{"compound": "NpY2Cs2Te6", "space_group": "No. 12", "method": "ML-hybrid DFT (HSE06)", "estimated band gap Eg [eV]": 1.70}
{"compound": "VCsPO3F3", "space_group": "No. 20", "method": "ML-hybrid DFT (HSE06)", "estimated band gap Eg [eV]": 3.44}
{"compound": "PdN2O6", "space_group": "No. 14", "method": "ML-hybrid DFT (HSE06)", "estimated band gap Eg [eV]": 3.49}
{"compound": "MgCa3Cl8", "space_group": "No. 136", "method": "ML-hybrid DFT (HSE06)", "estimated band gap Eg [eV]": 6.59}
{"compound": "TlBaLaGe3O9", "space_group": "Cc", "method": "ML-hybrid DFT (HSE06)", "estimated band gap Eg [eV]": 4.99}
{"compound": "ScCsS2", "space_group": "No. 194", "method": "ML-QSGW", "estimated band gap Eg [eV]": 3.83}
{"compound": "ZrKRb2SClF4", "space_group": "No. 107", "method": "ML-hybrid DFT (HSE06)", "estimated band gap Eg [eV]": 5.15}
{"compound": "Cu6Mg3Sc4S12", "space_group": "P-1", "method": "ML-hybrid DFT (HSE06)", "estimated band gap Eg [eV]": 2.11}
{"compound": "SrZn3O4", "space_group": "Pmn21", "method": "ML-hybrid DFT (HSE06)", "estimated band gap Eg [eV]": 2.88}
{"compound": "Co4TmO8", "space_group": "No. 12", "method": "ML-hybrid DFT (HSE06)", "remark": "4f levels left out", "estimated band gap Eg [eV]": 2.61}
{"compound": "Bi2Zn2Ba2O", "space_group": "No. 139", "method": "ML-hybrid DFT (HSE06)", "estimated band gap Eg [eV]": 0.00}
{"compound": "BiMg3Sb", "space_group": "No. 2", "method": "ML-hybrid DFT (HSE06)", "estimated band gap Eg [eV]": 1.07}
{"compound": "NaO", "space_group": "No. 14", "method": "an ML model of an optimally tuned hybrid with spin-orbit coupling", "estimated band gap Eg [eV]": 6.63}
{"compound": "Nd2SrO4", "space_group": "No. 62", "method": "ML-hybrid DFT (HSE06)", "remark": "4f levels left out", "estimated band gap Eg [eV]": 4.84}
{"compound": "Ni6SrK3B2O13", "space_group": "No. 164", "method": "ML-hybrid DFT (HSE06)", "estimated band gap Eg [eV]": 0.31}
{"compound": "FeSbSe", "space_group": "No. 14", "method": "an ML model of an optimally tuned hybrid with spin-orbit coupling", "estimated band gap Eg [eV]": 0.91}
{"compound": "Ba3TaV2PdF13", "space_group": "C2/m", "method": "ML-hybrid DFT (HSE06)", "estimated band gap Eg [eV]": 1.71}
{"compound": "Pd7AlBa3F23", "space_group": "No. 2", "method": "ML-hybrid DFT (HSE06)", "estimated band gap Eg [eV]": 2.86}
{"compound": "W2Mo4CrSe4S10", "space_group": "No. 8", "method": "ML-hybrid DFT (HSE06)", "estimated band gap Eg [eV]": 0.83}
{"compound": "V6InNi5BiP2", "space_group": "P-3m1", "method": "ML-hybrid DFT (HSE06)", "estimated band gap Eg [eV]": 0.00}
{"compound": "FeScLuRbO5", "space_group": "No. 166", "method": "ML-hybrid DFT (HSE06)", "estimated band gap Eg [eV]": 3.60}
{"compound": "OsNa2F7", "space_group": "No. 2", "method": "ML-G0W0 with spin-orbit coupling", "estimated band gap Eg [eV]": 5.28}
{"compound": "V42P6Au16C7N8O", "space_group": "No. 123", "method": "ML-hybrid DFT (HSE06)", "estimated band gap Eg [eV]": 0.00}
{"compound": "Ti2PdSe4", "space_group": "No. 12", "method": "ML-hybrid DFT (HSE06)", "estimated band gap Eg [eV]": 0.00}